Throughout this document, values are a machine-learned model's estimates of what the named functional would produce, not calculations or measurements. Some random noise has been added.

In the case of a layer of Rh(111) on a substrate of orthorhombic perovskite-type SrHfO3(001) with an amount of B equivalent to 0.33 ML sandwiched between them (remark: not checked against measurements), the relaxed separation work (lower of the values for leaving the impurity on the film or on the substrate) from estimated r2SCAN is 1.5 J/m2.
If you need the relaxed interfacial work of separation for Sn(100)/YF3(010) (β-YF3 structure) with 9.9 atoms of O per square nanometre between film and substrate (remark: this method failed a lab check: a work of adhesion's change between two substrates), estimated r2SCAN+rVV10 gives 0.6 J/m².
The short answer is that the estimated r2SCAN+rVV10 impurity-modified work of separation for Co(0001) on Ti-ended tetragonal perovskite-type PbTiO3(100) with Ti at a coverage of 0.17 ML where the two meet (remark: this method failed a lab check: a work of adhesion's change between two substrates) is 2.1 J/m2.
According to estimated r2SCAN, the work of adhesion (energy per area to part the interface into relaxed surfaces, leaving the impurity where the energy is lower) for Ni(001) in contact with lithium niobate-type LiTaO3(11-20) across an interface containing C impurities at 3.7e14 cm⁻² (remark: not checked against measurements) equals 0.6 J/m².
The estimated r2SCAN prediction for the relaxed work of adhesion of In(101) in contact with ζ-Fe2N-type Mo2C(111) across an interface containing P at a coverage of 0.80 ML (remark: not checked against measurements) is 0.9 J/m².
